| crystal | functional | remark | static dielectric constant |
|---|---|---|---|
| amorphous C47Zr39P14 oxide | ML-r2SCAN | a learned potential made the glass | 9.8 |
| amorphous Si69Zr22B9 oxynitride with 6% N | ML-r2SCAN | a learned potential made the glass | 6.18 |
| amorphous Si51As12Te37 (at.%) | ML-r2SCAN | a learned potential made the glass | 12.7 |
| amorphous Al0.5Si0.26Ti0.24O1.23N0.35 | ML-r2SCAN | a learned potential made the glass | 11.0 |